These calculated values have been blurred a little, so none is exact

Q: What does approximate r2SCAN give for Te migration by the vacancy mechanism in SiC (space group F-43m) (3C, on Si's site, paired with a vacancy of Si, charge 0) (remark: r2SCAN's barrier changed by +0.47 eV from the smaller supercell to the larger, so it may not be converged in the cell's size; The program warned of excitonic_instability at the lowest form or on the highest hop, so an electronic state may not be the lowest; At the highest saddle the closed shell isn't the lowest electronic state)?
A: The diffusion barrier (in all three dimensions) is 5.31 eV.

Q: What does approximate HSE06 give for the F_O-N_i pair in monoclinic HfO2 (space group P21/c) (remark: F_O–N_i can rearrange into a lower defect; N_i can rearrange into a lower defect)?
A: The energy gain upon F_O(+1) + N_i(+2) → F_O–N_i(+3) is -0.22 eV.

Q: What does approximate HSE06 give for Zn replacing a Ga atom paired with a Ga vacancy in β-Ga2O3 (remark: Zn_Ga–v_Ga(-3) may not be converged; Zn_Ga–v_Ga(-4) may not be converged; Zn_Ga–v_Ga can rearrange into a lower defect)?
A: The -3/-4 charge-state transition energy above the VBM is 2.56 eV.

Q: What does approximate HSE06 give for Ge on Si's site next to In on Si's site in silicon?
A: The binding energy at E_F = the conduction band's bottom is -0.09 eV.

Q: What does approximate HSE06 give for S substituting for N directly beside a vacant Al site in wurtzite AlN (space group P63mc) (remark: S_N–v_Al can rearrange into a lower defect; v_Al can rearrange into a lower defect)?
A: The binding energy (Fermi level at the valence band's top) is 1.31 eV.

Task: estimate the approximate HSE06 result for a single O interstitial directly beside the W_In substitutional defect in InGaZnO4 (space group P2/m) (an ordered alloy).
Answer: binding energy (positive if they attract) (W_In(+1) + O_i(0) → W_In–O_i(+1)) 2.1 eV

Q: What does approximate HSE06 give for La on the Zr sublattice in the first coordination shell of Sc substituting for Hf in Hf0.5Zr0.5O2 in hafnia's polar orthorhombic form, with Hf and Zr in alternate (001) planes (remark: the host may rearrange around La_Zr–Sc_Hf(+1))?
A: The +1/0 level relative to the VBM is 0.33 eV.

Q: What does approximate HSE06 give for the Mg-on-In substitution and Cd on the In sublattice side by side in zinc-blende InP?
A: The energy gain upon Cd_In(-1) + Mg_In(-1) + h⁺ → Cd_In–Mg_In(-1) is 0.29 eV.

Task: estimate the approximate HSE06 result for substitutional Ga on the Zr sublattice next to Ga on the Zr site in monoclinic ZrO2.
Answer: binding energy (positive if they attract) (Fermi level at the conduction band's bottom) -0.01 eV

Task: estimate the approximate HSE06 result for Ca on Al's site next to Cl on O's site in corundum (Al2O3).
Answer: ε(+2/+1) referenced to the valence band edge -0.05 eV

Task: estimate the approximate HSE06 result for C in place of one O atom paired with a vacancy on the O site in α-quartz SiO2 (remark: the host may rearrange around C_O–v_O(+4); C_O–v_O(+4) may not be converged).
Answer: binding energy associated with C_O(+2) + v_O(+2) → C_O–v_O(+4) -1.97 eV

Q: What does approximate HSE06 give for B on the Si sublattice with a vacancy left by a missing O atom as its nearest neighbour in Si2N2O (space group Cmc21)?
A: The binding energy (positive if they attract) (B_Si(-1) + v_O(0) → B_Si–v_O(-1)) is 0.15 eV.

Task: estimate the approximate HSE06 result for O on As's site next to Zn on Ga's site in zinc-blende GaAs.
Answer: reaction energy gain for O_As(+1) + Zn_Ga(-1) → O_As–Zn_Ga(0) 1.16 eV

Task: estimate the approximate r2SCAN result for migration of interstitial beryllium in La2O3 (space group P-3m1) (hexagonal, charge +2) (remark: The lowest form's or the saddle's largest moves, in the smaller cell and then in HSE06, add up to over 0.8 Å, so HSE06's value is less sure).
Answer: kinetic barrier to long-range diffusion (within the (0 0 1) plane) 0.66 eV

Q: What does approximate r2SCAN give for interstitial gold diffusion in CaF2 (space group Fm-3m) (fluorite-type, charge -1) (remark: In r2SCAN a form with the displaced host atom further from the guest, or the host further rearranged, lies up to 0.6 eV below the lowest compact form; The lowest form's or the saddle's largest moves, in the smaller cell and then in HSE06, add up to over 0.8 Å, so HSE06's value is less sure)?
A: The hopping barrier for long-range diffusion (within the (1 1 1) plane) is 0.62 eV.

Task: estimate the approximate HSE06 result for the first-neighbour pair formed by an empty Ga lattice site and Al substituting for Ga in wurtzite GaN.
Answer: complex binding energy, Al_Ga(0) + v_Ga(-2) → Al_Ga–v_Ga(-2) 0.68 eV

Task: estimate the approximate HSE06 result for a complex of a vacancy on the Ge sublattice and the Li_i defect at nearest-neighbour separation in diamond-cubic Ge (remark: the atom fills the vacancy).
Answer: binding energy with the Fermi level at the conduction band's bottom 1.41 eV

Task: estimate the approximate r2SCAN result for F_O–V_O pair [+3] in MgO (space group Fm-3m) (rock-salt) (remark: The guest and the vacancy have formal charges of one sign, so they may repel, and be kept together only by the definition).
Answer: long-range migration barrier (in all three dimensions) 1.33 eV

Task: estimate the approximate HSE06 result for the +2 state of Ta_int in garnet Y3Al5O12 (unpaired electrons: 1) (remark: By the program's test, r2SCAN's top is a crossing of two electronic states, and not a smooth saddle).
Answer: migration barrier (in all three dimensions) 1.51 eV

Q: What does approximate HSE06 give for a nearest-neighbor pair of a missing La atom and a Mg atom occupying an Al site in rhombohedral LaAlO3 (space group R-3c) (remark: the host may rearrange around Mg_Al–v_La(0))?
A: The binding energy with pair and constituents neutral is 1.79 eV.

Q: What does approximate HSE06 give for S in place of one N atom beside O in place of one N atom in cubic BN?
A: The binding energy in the neutral charge state is 1.6 eV.

Task: estimate the approximate HSE06 result for Ni_i with charge +2 in GeO2 (space group P42/mnm) (rutile, unpaired electrons: 2) (remark: By the program's test, r2SCAN's top is a crossing of two electronic states, and not a smooth saddle).
Answer: migration enthalpy (along [0 0 1]) 0.33 eV

Task: estimate the approximate r2SCAN result for Zn-site Si with an adjacent Zn vacancy [0] in ZnO (wurtzite).
Answer: diffusion barrier (within the (0 0 1) plane) 2.24 eV

Task: estimate the approximate HSE06 result for the Cl_Te substitutional defect immediately neighbouring a vacancy left by a missing Te atom in zinc-blende CdTe.
Answer: pair binding energy (Cl_Te(+1) + v_Te(+2) → Cl_Te–v_Te(+3)) -0.32 eV

Task: estimate the approximate HSE06 result for S_O bound to a nearest-neighbour O vacancy in charge state +2 in In2O3 (bixbyite).
Answer: migration barrier (in all three dimensions) 2.33 eV

Task: estimate the approximate HSE06 result for P substituting for C next to Si occupying one C site in diamond (C).
Answer: binding energy at E_F = mid-gap -1.91 eV